# Learned estimates of DFT results for known or invented materials (not calculations)

BaDyLa2Pd4Si4 (P4mm)
functional: ML-r2SCAN meta-GGA
vl: 4.23 km s⁻¹

AgNbZn (P4/nmm)
functional: ML-r2SCAN meta-GGA
bulk resistivity times mean free path along the axis where the product is largest: 20.7 ×10⁻¹⁶ Ω m²

NbCoGe (Fdd2)
functional: ML-r2SCAN meta-GGA
logarithmic volume derivative of the magnetic moment: 6.70

Be8N27ScTa6Zr12 (Fm-3m), neutral vacancy on the N sublattice (V(N))
functional: ML-r2SCAN meta-GGA
M_tot(with vacancy) − M_tot(pristine): 0.001 Bohr magnetons

Fm-3m LaBi(100) on R-3m As(0001)
functional: ML-r²SCAN+rVV10
contact potential difference Φ(LaBi) − Φ(As): -0.63 eV

Ir3AsTe2 (C2/c)
functional: ML-r²SCAN+rVV10
density of states at the Fermi level with spin-orbit coupling: 0.356 per eV per atom

Th3Sb4 (I-43d)
functional: ML-r2SCAN meta-GGA
zero-point energy: 19.2 meV atom⁻¹

AuAsSe (I422)
functional: ML-r²SCAN+rVV10
interband ε2 at 1.5 eV: 15.2

La2O3-Al2O3 glass (34 mol% Al2O3, balance La2O3)
functional: ML-r²SCAN with HSE06's shift
remark: a learned potential made the glass; this method failed a lab check
n (λ = 633 nm): 1.958

Bi2MgNa2Sr (Pmc21)
functional: ML-r2SCAN meta-GGA
r2SCAN-calculated gap in the absence of spin-orbit effects: 0.43 eV

Ti2Pt2Pd (I-4)
functional: ML-r2SCAN meta-GGA
density of states at the Fermi level with spin-orbit coupling: 0.67 per eV per atom

Ba(O2)F2 (C2/m)
functional: ML-r²SCAN+rVV10
spin-orbit-corrected cohesive energy E_coh: 4.49 eV/atom

Ca6HfO8(100) (Fm-3m), from the bulk band edges
functional: ML-r2SCAN meta-GGA
conduction band minimum below the vacuum level: 0.11 eV

N7Ta6W (P-6)
functional: ML-r2SCAN meta-GGA
width of the hyperbolic region: 0.001 eV

Ag6NbTaTe8 (P-4m2)
functional: ML-r²SCAN+rVV10
zero-point energy: 21.3 meV atom⁻¹

Pnma ScAlO3(100)/Fd-3m ZnAl2S4(100), lattice match 2
functional: ML-r²SCAN+rVV10 with HSE06 band edges
conduction-band edge of ScAlO3 above that of ZnAl2S4: 1.36 eV

CrMnWO6 (P42nm)
functional: ML-r²SCAN+U
effective hole mass for density of states calculations: 4.4 m0

Ta4AlC3 (P63/mmc)
functional: ML-r2SCAN meta-GGA
largest phonon band gap: 249 cm⁻¹

AsCuSn (P-6m2)
functional: ML-r2SCAN meta-GGA
Young's modulus E: 61 GPa

Al6La2PtSn4 (R-3m)
functional: ML-r2SCAN meta-GGA
real part of the dielectric constant at a wavelength of 633 nm: 6.3

AlMgPd (Imma)
functional: ML-r2SCAN meta-GGA
localised surface plasmon Q factor (−ε1/ε2) for 633 nm light: 0.46

ZnCuPt2O6 (P-3)
functional: ML-r²SCAN+U
vibrational free energy at 100 K: 67.4 meV atom⁻¹

Al4O8Sn (Pnma), Sn-on-Al antisite defect (Sn(Al)), in the growth that favours it most
functional: ML-r²SCAN with HSE06 band edges
remark: further charges may be stable
E_form at the VBM (q = 0): 1.92 eV

Nb3Ni5 (P4/mmm)
functional: ML-r2SCAN meta-GGA
absolute spin polarisation at the Fermi level: 2.6 %